compound, symmetry, functional, plasma frequency ωp [eV]
Y5Ir2Ge, I4/mcm, ML-DFT-r2SCAN, 2.23
Y2Pd2Sn, P4/mbm, ML-DFT-r2SCAN, 4.16
Na2Sc3Ag18Pt3, Fm-3m, ML-DFT-r2SCAN, 3.90
Ba2Ag6ZnSn, R3, ML-DFT-r2SCAN, 2.61
LaMg9Ga3, C2/m, ML-DFT-r2SCAN, 4.35
Ba3Ni2Zn2, P-3m1, ML-DFT-r2SCAN, 2.86
Sc3Te3Se, I4_132, ML-r²SCAN+rVV10, 2.36
Ag2ZnIn2, Pmmn, ML-DFT-r2SCAN, 7.03
Cu24OTe16, Pmm2, ML-DFT-r2SCAN, 2.39
ZrTeO, C2/m, ML-r²SCAN+rVV10, 1.31
Y2Au3Sn, Fmmm, ML-DFT-r2SCAN, 3.84
V4Ir4Os2Ru3, P2_1/m, ML-DFT-r2SCAN, 3.95
ZnCo2N2, I4/mcm, ML-DFT-r2SCAN, 1.99
SrPd2Al, R-3m, ML-DFT-r2SCAN, 5.59
S6NbCu2, P2_1/c, ML-DFT-r2SCAN, 1.73
Ca3Ni2Ga9, Immm, ML-r²SCAN+rVV10, 3.83